Machine-learning estimates, not calculations

beta-silicon nitride, nitrogen vacancy defect complexed with a silicon vacancy defect by estimated hybrid DFT (HSE06) => binding energy (positive if they attract) (between neutral defects) 5.27 eV
alpha-alumina, silver-on-aluminum substitution complexed with a titanium-on-aluminum substitution by ML-predicted hybrid DFT (HSE06) => binding energy (positive if they attract) (Ag_Al(-2) + Ti_Al(0) → Ag_Al–Ti_Al(-2)) 0.24 eV
tetragonal SrTiO3 (space group I4/mcm), F on O's site next to Li on Sr's site by ML-estimated hybrid DFT (HSE06) => binding energy (positive if they attract) (Fermi level at mid-gap) 0.03 eV
zinc blende Si0.5Ge0.5 (space group F-43m), gallium-on-silicon substitution complexed with a zinc-on-silicon substitution, alloy in an ordered configuration by ML-predicted hybrid DFT (HSE06) => binding energy (positive if they attract) (Ga_Si(-1) + Zn_Si(0) + h⁺ → Ga_Si–Zn_Si(0)) 0.14 eV
InGaZnO4 (space group P2/m), Ti on Ga's site next to interstitial Cr, an ordered alloy by surrogate hybrid DFT (HSE06) => binding energy (positive if they attract) (between neutral defects) 0.19 eV
β-gallium oxide, oxygen vacancy defect complexed with a nickel interstitial defect by ML-hybrid DFT (HSE06) => binding energy (positive if they attract) (v_O(0) + Ni_i(+2) → v_O–Ni_i(+2)) 0.77 eV
wurtzite gallium nitride, niobium-on-gallium substitution complexed with a silicon-on-gallium substitution by estimated hybrid DFT (HSE06) => binding energy (positive if they attract) (Nb_Ga(0) + Si_Ga(+1) → Nb_Ga–Si_Ga(+1)) 0.13 eV
diamond cubic Si (space group Fd-3m), Se on Si's site next to interstitial vanadium (V, which isn't a vacancy) by surrogate hybrid DFT (HSE06) => binding energy (positive if they attract) (Fermi level at mid-gap) 0.89 eV
monoclinic hafnium oxide (space group P2_1/c), tungsten-on-hafnium substitution complexed with a copper interstitial defect by ML-hybrid DFT (HSE06) => binding energy (positive if they attract) (W_Hf(0) + Cu_i(+1) → W_Hf–Cu_i(+1)) 0.39 eV
wurtzite aluminum nitride (space group P6_3mc), arsenic-on-aluminum substitution complexed with a tin-on-aluminum substitution by estimated hybrid DFT (HSE06) => binding energy (positive if they attract) (As_Al(-1) + Sn_Al(-1) → As_Al–Sn_Al(-2)) 0.66 eV
zinc blende gallium arsenide, indium-on-gallium substitution complexed with a fluorine interstitial defect by ML-estimated hybrid DFT (HSE06) => binding energy (positive if they attract) (between neutral defects) 0.01 eV
B1 magnesium oxide, tin-on-magnesium substitution complexed with a chromium interstitial defect by surrogate hybrid DFT (HSE06) => binding energy (positive if they attract) (Sn_Mg(0) + Cr_i(0) → Sn_Mg–Cr_i(0)) 0.86 eV
quartz (silica) (space group P3_221), phosphorus-on-silicon substitution complexed with a scandium-on-silicon substitution by ML-hybrid DFT (HSE06) => binding energy (positive if they attract) (P_Si(-1) + Sc_Si(-1) → P_Si–Sc_Si(-2)) 0.17 eV
wurtzite zinc oxide (space group P6_3mc), phosphorus-on-zinc substitution complexed with an oxygen vacancy defect by ML-estimated hybrid DFT (HSE06) => binding energy (positive if they attract) (between neutral defects) 0.21 eV
cubic diamond (carbon), zinc at a substitutional site complexed with a beryllium interstitial defect by surrogate hybrid DFT (HSE06) => binding energy (positive if they attract) (Zn_C(-2) + Be_i(+1) → Zn_C–Be_i(-1)) 3.35 eV
germanium-I, tellurium at a substitutional site complexed with tellurium at a substitutional site by ML-predicted hybrid DFT (HSE06) => binding energy (positive if they attract) (between neutral defects) -0.13 eV